Predictions of a model fitted to DFT for known or invented materials (not calculations).

Calculations on phosphorene monolayer/Pd(100) with ML-r²SCAN+rVV10 yield a unrelaxed work of separation of 3.11 J/m².
With ML-r²SCAN+rVV10, we obtain for BiOCl monolayer/Ni(111) a unrelaxed work of separation of 0.51 J/m².
Calculations on monolayer PdSe2 on TiN(110) with ML-r²SCAN+rVV10 yield a unrelaxed work of separation of 2.72 J/m².
With ML-r²SCAN+rVV10, we obtain for WSi2N4 monolayer/AuAl2(111) a unrelaxed work of separation of 0.30 J/m².
Calculations on GaTe monolayer/Ru(0001) with ML-r²SCAN+rVV10 yield a unrelaxed work of separation of 1.37 J/m².
Calculations on monolayer GaSe on graphite with ML-r²SCAN+rVV10 yield a unrelaxed work of separation of 0.28 J/m².
With ML-r²SCAN+rVV10, we obtain for WSi2N4 monolayer/CoSi2(111) a unrelaxed work of separation of 0.34 J/m².
With ML-r²SCAN+rVV10, we obtain for monolayer PtS2 on Cu(111) a unrelaxed work of separation of 1.34 J/m².
With ML-r²SCAN+rVV10, we obtain for monolayer HfSe2 on Ni(111) a unrelaxed work of separation of 1.13 J/m².
With ML-r²SCAN+rVV10, we obtain for SnS monolayer/Ir(111) a unrelaxed work of separation of 1.86 J/m².
Calculations on GeSe monolayer/Fe(110) with ML-r²SCAN+rVV10 yield a unrelaxed work of separation of 3.29 J/m².
With ML-r²SCAN+rVV10, we obtain for PtS2 monolayer/Co(0001) a unrelaxed work of separation of 1.61 J/m².